Crystal; Symmetry; Method; ε2 at 633 nm
rhombohedral Hf1 Mg70 P4 Zn1; No. 160; ML-DFT (r2SCAN); 17.7
RuIn4; C2/c; ML-r2SCAN+rVV10; 24.1
Zr2Cu2Al; Cmmm; ML-DFT (r2SCAN); 20.1
tetragonal Al1 La1 Zr2; No. 123; ML-DFT (r2SCAN); 25.1
rhombohedral Ge2 Pt2 Rh2 Ti1 Zn1; No. 166; ML-DFT (r2SCAN); 20.5
tetragonal B4 Ni1 Sc5 Si1 Ta1; No. 111; ML-DFT (r2SCAN); 16.5
trigonal Ca1 La2 Mo3 Nb2 Zr1; No. 156; ML-DFT (r2SCAN); 24.8
monoclinic Ca4 Cu1 Sr1; No. 15; ML-DFT (r2SCAN); 4.9
cubic Co1 Sn5; No. 216; ML-DFT (r2SCAN); 31.4
orthorhombic Ir2 Sc1 Sr2 Zn1; No. 72; ML-DFT (r2SCAN); 18.8
monoclinic Au2 Ca2 Zn3; No. 12; ML-DFT (r2SCAN); 12.6
Hf2Ti2InBi; P21/m; ML-DFT (r2SCAN); 21.7
tetragonal Ga3 Ni4 Sc1 Y2; No. 115; ML-DFT (r2SCAN); 16.8
tetragonal Ga3 Ni3 Sn1 Zn8 Zr1; No. 139; ML-DFT (r2SCAN); 26.8
orthorhombic Ba2 O4 Pa1; No. 55; ML-DFT (r2SCAN); 0.7
Ga2Zn11; Pm-3; ML-DFT (r2SCAN); 43.1